Bi2In4S9(100) [P21/m]/C(100) [Fd-3m]; ML-r2SCAN+rVV10 with HSE06 band edges; band offset VBM(film) − VBM(substrate): -0.53 eV